Approximate values from a learned model (not first-principles results)

monoclinic Ca3AlN3 (#14); ML-r2SCAN; εs 18.5
a-Ga0.21As0.33Te0.36Se0.1; ML-HSE06 (remark: a learned potential made the glass); predicted electronic gap not counting tail states 1.60 eV
Tl2Si4O11 (C2); ML-r²SCAN+U and HSE06; εs 8.0
Pd(001) deposited on Li-terminated LiAlO2(101); ML-r²SCAN+rVV10 with HSE06 band edges; n-SBH 3.20 eV
trigonal Mg4Mn3SnPb4F24 (#149); ML-r2SCAN; shear modulus G 25.3 GPa
TiSi3/amorphous HfO2 gate stack, with 2 O/nm² at the interface; ML-r2SCAN (remark: a learned potential made the glass); rigid work of separation 2.75 J m-2
monoclinic RbTcF5 (#15), F-site S, in the growth that favours it most; ML-r²SCAN with HSE06 band edges (remark: further charges may be stable); formation energy (EF = Eg/2) 2.25 eV
LiBO2 (P-1); ML-r2SCAN; r2SCAN-BTE orientationally averaged lattice thermal conductivity at 300 K in the isotopically pure limit 7.4 W/(m·K)
cubic MgCd3O4 (#215), Mg-site vanadium; ML-DD-RSH-CAM (remark: further charges may be stable); (1+/0) CTL above the VBM 2.87 eV
PbTiO3/BaSn0.5Ge0.5O3 on NdScO3(001); an ML model of a dielectric-dependent hybrid + spin-orbit coupling (remark: this method failed a lab check); valence-band edge of PbTiO3 above that of BaSn0.5Ge0.5O3 1.28 eV
Na impurity in Ta at T = 700 K; ML-r2SCAN; GB segregation free energy -1.01 eV
triclinic Ca4TiN4 (#2), Ti-site Re, in the growth that favours it most; ML-r²SCAN with HSE06 band edges (remark: further charges may be stable); formation energy (EF = Eg/2) -0.13 eV
monoclinic K2Al(CO3)(PO4) (#3); ML-HSE06; predicted band gap 6.58 eV
AgCuCdSiSe4 (I-4), F on Se's site; ML-HSE06 (remark: further charges may be stable); (1+/0) CTL above the VBM 1.36 eV
interface of InP0.6875As0.3125 with Ga0.75In0.25Sb, pseudomorphic on GaAs(001); ML-HSE06 + spin-orbit coupling (remark: this method failed a lab check); valence-band edge of InAs0.3125P0.6875 above that of In0.25Ga0.75Sb -1.26 eV
tetragonal La5Pt2Ga (#140); ML-r2SCAN; shear modulus G 13.2 GPa
trigonal Na2PtAs2S6 (#147); ML-r²SCAN+rVV10; predicted band gap 1.16 eV
tetragonal Sc4Al3Ga(1 0 1) surface (#123); ML-r2SCAN; surface energy 1.49 J m-2
rhombohedral Mg3MnTa3N8 (#166); ML-r2SCAN; predicted band gap 0.00 eV
monoclinic Bi4Se3SI4 (#5); ML-r²SCAN and r²SCAN+rVV10; electronic part of the relative permittivity (εel) 9.4
tetragonal BaCa2WN4 (#121); ML-r2SCAN; formation energy from the elements -1.17 eV atom⁻¹
triclinic Sn2SbSe2O8F9 (#2); ML-r²SCAN+rVV10; bulk modulus 24.6 GPa
SrCaZnP2 (Cmc21), Pt on Sr's site; ML-HSE06 (remark: further charges may be stable); (0/1−) CTL above the VBM 0.49 eV
amorphous As28Ge25S47; ML-r²SCAN+D3 (remark: a learned potential made the glass); energy of formation per atom -0.12 eV atom⁻¹